Predictions of a model fitted to DFT (not simulated directly).

Within ML-r2SCAN+rVV10, Br3 Ce2 Cl1 H2 (P3m1) is found to have an estimated electronic band gap of 0.78 eV.
Within ML-DFT (r2SCAN), amorphous La8Ti57Y35 (remark: a learned potential made the glass) is found to have a mass density ρm of 4.67 g/cm³.
Within ML-r2SCAN+rVV10, the (100) face of Cu1 Ga1 In1 Li1 Te4 (I-4) is found to have a surface formation energy of 0.57 J m-2.
the β-Al0.75In0.5Ga0.75O3/β-Al1.25In0.25Ga0.5O3 heterojunction on β-Al0.25In0.25Ga1.5O3(001) was studied in an ML model of a dielectric-dependent hybrid+SOC (remark: this method failed a lab check), where its valence band discontinuity ΔEv (positive if higher in β-Al0.75In0.5Ga0.75O3) equals 0.29 eV.